Estimated by a model fitted to DFT

estimated HSE06 predicts that a complex of sodium at an interstitial site and the zirconium vacancy in HfZrO4 [Pc] (chemically ordered alloy) has a binding energy Eb (EF at midgap, energy cost of separating the pair) of 2.71 eV.
ML-estimated HSE06 predicts that a complex of substitutional barium on the indium site and substitutional aluminum on the indium site in InGaZnO4 [P2/m] (chemically ordered alloy) has a binding energy Eb (Al(In) (q = 0) + Ba(In) (q = 0) ⇌ (Al(In)–Ba(In)) (q = 0), energy cost of separating the pair) of 0.53 eV.
ML-HSE06 gives a complex of hydrogen at an interstitial site and substitutional calcium on the tin site in cassiterite (SnO2) a binding energy Eb (Ca(Sn) (q = -2) + H(i) (q = +1) ⇌ (Ca(Sn)–H(i)) (q = -1), energy cost of separating the pair) of 1.4 eV.
ML-estimated HSE06 gives a complex of a carbon self-interstitial and substitutional lanthanum on the silicon site in 4H-SiC [P6_3mc] a binding energy Eb (La(Si) (q = -1) + C(i) (q = -1) ⇌ (La(Si)–C(i)) (q = -2), energy cost of separating the pair) of 0.39 eV.